Surrogate-model predictions

Formula; Method; Remark; Work of separation [J/m²]
Al(111) on a B-terminated Ta2B(001) substrate; ML-predicted r2SCAN+rVV10; this method has passed no lab check, and failed one on pairs that react; 3.13
PdGa(100) [P2_13] deposited on V3Ge(100) [Pm-3n]; ML-predicted r2SCAN+rVV10; -; 3.75
Pd2B(010) [Pnnm] deposited on Hf3Si2(100) [P4/mbm]; ML-predicted r2SCAN+rVV10; -; 4.17
TiW(100) [Fd-3m] [bcc (100)] deposited on Ti8C5(01-12) [R-3m]; ML-predicted r2SCAN+rVV10; -; 4.68
Ni(001) on LaInO3(001) (orthorhombic perovskite structure); ML-predicted r2SCAN+rVV10; this method failed a lab check: a work of adhesion's change between two substrates; 2.1
Pm-3m ScPt(111) on P63/mmc AuSn(10-11); ML-predicted r2SCAN+rVV10; -; 2.48
CdCN2(11-20) [R-3m] deposited on TiO2(110) [P4_2/mnm]; ML-predicted r2SCAN+rVV10; -; 0.55
P4/mmm Ba2Nb5O9(001) on Cmcm YSi(001); ML-predicted r2SCAN+rVV10; -; 1.48
P-6m2 WC(11-20) on P63/mmc Nd(0001); ML-predicted r2SCAN+rVV10; -; 3.35
Pd(001) on a MgF2(110) substrate; ML-predicted r2SCAN+rVV10; this method failed a lab check: a work of adhesion's change between two substrates; 0.63
TaSb2(20-1) [C2/m] deposited on Mo(110) [Im-3m]; ML-predicted r2SCAN+rVV10; -; 2.93
ZrO2(100) [P4_2/nmc] deposited on SrZn2P2(0001) [P-3m1]; ML-predicted r2SCAN+rVV10; -; 1.24